Rough figures, taken from calculations and perturbed at random

- polar orthorhombic HfO2 (#29), La diffusing interstitially, 3+ charge state: approximate HSE06 (remark: In r2SCAN a form with the displaced host atom further from the guest, or the host further rearranged, lies up to 0.3 eV below the lowest compact form; The r2SCAN search in 96 sites also met a path whose top is at only about 2.9 eV) E_mig along [0 0 1] 3.7 eV
- AlN, V(Al)-mediated Mg(Al) diffusion, 4- charge state: approximate r2SCAN (remark: The guest and the vacancy have formal charges of one sign, so they may repel, and be kept together only by the definition) migration energy for two-dimensional diffusion in the (0 0 1) plane 2.16 eV
- La2O3 (P-3m1), Mg migration by the vacancy mechanism, hexagonal, on La's site, paired with a vacancy of La, charge -4: approximate HSE06 (remark: The guest and the vacancy have formal charges of one sign, so they may repel, and be kept together only by the definition) migration energy for two-dimensional diffusion in the (0 0 1) plane 1.56 eV
- C (Fd-3m), Ag migration by the interstitial mechanism, diamond-cubic, charge +1: approximate r2SCAN barrier to long-range migration in three dimensions 4.11 eV
- ordered ferroelectric Hf0.5Zr0.5O2 (#7), P diffusing interstitially, 5+ charge state: approximate r2SCAN (remark: r2SCAN's barrier changed by -0.33 eV from the smaller supercell to the larger, so it may not be converged in the cell's size) E_mig along [1 0 0] 1.22 eV
- corundum Al2O3 (#167), Si diffusing interstitially, 4+ charge state: approximate r2SCAN (remark: r2SCAN's barrier changed by +0.51 eV from the smaller supercell to the larger, so it may not be converged in the cell's size) barrier to long-range migration in three dimensions 3.18 eV
- GaAs, F diffusing interstitially, 1- charge state: approximate r2SCAN barrier to long-range migration in three dimensions 1.06 eV
- SiC (P63mc), Fe migration by the interstitial mechanism, 4H, charge +2: approximate r2SCAN (remark: At the highest saddle the closed shell isn't the lowest electronic state; If the spin changes on the way, to 4 unpaired electrons, the barrier in r2SCAN could be as low as 2.48 eV; If the spin changes on the way, to 4 unpaired electrons, the barrier in HSE06 could be as low as 2.27 eV; If the spin changes on the way, to 2 unpaired electrons, the barrier in r2SCAN in the smaller cell could be as low as 2.63 eV) migration energy for two-dimensional diffusion in the (0 0 1) plane 3.03 eV
- hexagonal BN (#194), Sn diffusing interstitially, 2+ charge state: approximate HSE06 migration energy for two-dimensional diffusion in the (0 0 1) plane 0.49 eV
- Al (Fm-3m), Zn migration by the vacancy mechanism, fcc, on Al's site, paired with a vacancy of Al: approximate r2SCAN barrier to long-range migration in three dimensions 0.93 eV
- ZrSiO4 (I41/amd), Hf migration by the interstitial mechanism, zircon-type, charge +2: approximate HSE06 (remark: In r2SCAN a form with the displaced host atom further from the guest, or the host further rearranged, lies up to 0.1 eV below the lowest compact form) E_mig along [0 0 1] 1.43 eV
- Si2N2O (Cmc21), Pd migration by the interstitial mechanism, orthorhombic, charge +1, unpaired electrons: 1: approximate r2SCAN E_mig along [0 0 1] 0.4 eV
- GaP, N diffusing interstitially, 1- charge state: approximate HSE06 barrier to long-range migration in three dimensions 1.61 eV
- GaSb, P diffusing interstitially, 1- charge state: approximate r2SCAN (remark: The final single points moved r2SCAN's barrier by +0.25 eV, so it depends on the k-points, or on which electronic state a run finds) barrier to long-range migration in three dimensions 1.01 eV
- fluorite-type CaF2 (#225), Na diffusing interstitially, 1+ charge state: approximate r2SCAN barrier to long-range migration in three dimensions 2.37 eV
- zircon-type HfSiO4 (#141), Pd diffusing interstitially, neutral charge state: approximate HSE06 E_mig along [0 0 1] 0.2 eV